crystal  method  remark  adhesion work (no more than twice the surface energy of the metal) [J/m²]
calcium (111)/quartz-structured germanium dioxide (0001)  ML-r2SCAN+rVV10  this method failed a lab check  1.03
Pd(111) on Ta-ended TaN(10−12) (tungsten carbide structure)  ML-r2SCAN+rVV10  this method failed a lab check  3.72
aluminum (111)/dinickel silicide (100)  ML-r2SCAN+rVV10  this method failed a lab check  2.06
bismuth (0001)/lanthanum gallate (010)  ML-r2SCAN+rVV10  this method failed a lab check  0.64
silver (001)/diniobium carbide (01−11)  ML-r2SCAN+rVV10  this method failed a lab check  2.44
Cu3Au (111)/sodium oxide (111)  ML-r2SCAN+rVV10  this method failed a lab check  0.58
Cu3Au(111) on IrO2(101) (rutile structure)  ML-r2SCAN+rVV10  this method failed a lab check  2.11
rhodium (001)/titanium nitride (001)  ML-r2SCAN+rVV10  this method failed a lab check  3.42